Machine-learning estimates, not calculations

At the estimated r2SCAN+rVV10 level, Pnma GeSe(001) covered by R-3m Bi2Te3(0001) shows an interfacial work of separation of 0.2 J/m².

At the estimated r2SCAN+rVV10 level, Fm-3m Au(111) covered by P-42_1c Pd4S(100) shows an interfacial work of separation of 2.9 J/m².

At the estimated r2SCAN+rVV10 level, I4/mmm TiAl3(112) covered by Pm-3m MgAu(110) shows an interfacial work of separation of 2.3 J/m².

At the estimated r2SCAN+rVV10 level, Fm-3m NaBr(100) covered by F-43m TbNiSb(100) shows an interfacial work of separation of 0.5 J/m².

According to estimated r2SCAN+rVV10, Pb(001) deposited on CaMoO4(112) (scheelite structure) (remark: this method failed a lab check: a work of adhesion's change between two substrates) has an interfacial work of separation of 0.4 J/m².

According to estimated r2SCAN+rVV10, Fm-3m Pb(111) covered by P6_3/mmc Mg(0001) has an interfacial work of separation of 1.1 J/m².

According to estimated r2SCAN+rVV10, Pmn2_1 Cu2MgSiSe4(010) covered by P6_3/mmc Mg(10-10) (remark: this method failed a lab check: work of separation) has an interfacial work of separation of 0.7 J/m².

At the estimated r2SCAN+rVV10 level, R-3m NiBr2(0001) covered by Fm-3m AgBr(111) shows an interfacial work of separation of 0.3 J/m².

At the estimated r2SCAN+rVV10 level, Pb(111) deposited on ZrSi2(001) (C49 structure) (remark: this method has passed no lab check, and failed one on pairs that react) shows an interfacial work of separation of 1.2 J/m².

At the estimated r2SCAN+rVV10 level, Pm-3m Ti3InN(110) covered by Fm-3m ZrB12(110) shows an interfacial work of separation of 5.6 J/m².

According to estimated r2SCAN+rVV10, Im-3 IrP3(110) covered by C2/c ZrMo2O8(001) has an interfacial work of separation of 1 J/m².

At the estimated r2SCAN+rVV10 level, P63/mmc Pt2B(0001) on Pm-3m Ni3Si(100) shows an interfacial work of separation of 4.5 J/m².

According to estimated r2SCAN+rVV10, Fm-3m K2O(111) on P4/nmm SmSF(001) has an interfacial work of separation of 0.4 J/m².

At the estimated r2SCAN+rVV10 level, Fd-3m Ca2Ta2O7(110) covered by I-42m Cu2ZnGeS4(110) shows an interfacial work of separation of 0.6 J/m².

According to estimated r2SCAN+rVV10, Cmcm YGe3(001) covered by P6_3/mmc Sm(0001) has an interfacial work of separation of 2.4 J/m².

According to estimated r2SCAN+rVV10, P6_3/mmc MoTe2(0001) covered by Fd-3m SrPd2(111) (remark: this method failed a lab check: work of separation) has an interfacial work of separation of 1.1 J/m².

According to estimated r2SCAN+rVV10, Pnma CoB(110) on Pm-3m ScPd3(100) has an interfacial work of separation of 4 J/m².

According to estimated r2SCAN+rVV10, Pm-3m YB6(111) covered by P6/mmm BaAg5(0001) has an interfacial work of separation of 1.6 J/m².

At the estimated r2SCAN+rVV10 level, P42/mnm RuO2(100) on F-43m HfPdSn(110) (remark: this method failed a lab check: work of separation) shows an interfacial work of separation of 3.6 J/m².

At the estimated r2SCAN+rVV10 level, F-43m TiCoSb(110) on Fm-3m NaCl(100) shows an interfacial work of separation of 0.4 J/m².

At the estimated r2SCAN+rVV10 level, Fm-3m PbSe(100) covered by Fm-3m MgSe(100) shows an interfacial work of separation of 0.4 J/m².

At the estimated r2SCAN+rVV10 level, Cmc21 MoP2(021) on P63/mmc La(0001) shows an interfacial work of separation of 2.9 J/m².

According to estimated r2SCAN+rVV10, P4_2/mnm RuO2(100) covered by Pm-3m PrCd(110) has an interfacial work of separation of 4.1 J/m².

At the estimated r2SCAN+rVV10 level, Ce(001) on HfO2(101) (tetragonal zirconia structure) (remark: this method failed a lab check: a work of adhesion's change between two substrates) shows an interfacial work of separation of 1.9 J/m².